Estimated by a model fitted to DFT

Crystal & Method & Remark & Interface separation energy [J/m^2] \\
\hline
Sb2Te2Se(0001) covered by FeRh(100) & ML-r2SCAN+rVV10 & this method failed a lab check: work of separation & 1.84 \\
cubic CdS(100) covered by LiRhO2(10-14) & ML-r2SCAN+rVV10 & - & 1.12 \\
P-3m1 NiTe2(0001) on P4mm BaTiO3(100) & ML-r2SCAN+rVV10 & this method failed a lab check: work of separation & 0.46 \\
YGe(111) covered by W2C(010) & ML-r2SCAN+rVV10 & - & 3.42 \\
Mg2GeO4(111) covered by Mg3Sb2(0001) & ML-r2SCAN+rVV10 & - & 1.87 \\
PtCoO2(01-12) covered by hexagonal NbN(10-10) & ML-r2SCAN+rVV10 & - & 2.62 \\
Ta2GaC(0001) covered by cubic TaN(100) & ML-r2SCAN+rVV10 & - & 4.04 \\
B6As(10-11) covered by TbZn(110) & ML-r2SCAN+rVV10 & this method failed a lab check: work of separation & 3.02 \\
AuSn(10-10) covered by VP(10-10) & ML-r2SCAN+rVV10 & - & 1.33 \\
B2O3(01-11) covered by Li3As(10-11) & ML-r2SCAN+rVV10 & - & 0.99 \\
TiNb3O6(10-11) covered by IrO2(100) & ML-r2SCAN+rVV10 & this method failed a lab check: work of separation & 1.92 \\
KNdTe2(0001) covered by Na2S(111) & ML-r2SCAN+rVV10 & - & 0.45 \\
Bi2Al4O9(010) covered by ScPt3(110) & ML-r2SCAN+rVV10 & this method failed a lab check: work of separation & 1.4 \\
In(110) covered by Cu2GeTe3(010) & ML-r2SCAN+rVV10 & - & 0.67 \\
NdS2(100) covered by cubic BN(100) & ML-r2SCAN+rVV10 & - & 1.14 \\
Ba2MgWO6(100) covered by Ba2CaWO6(110) & ML-r2SCAN+rVV10 & - & 2.88 \\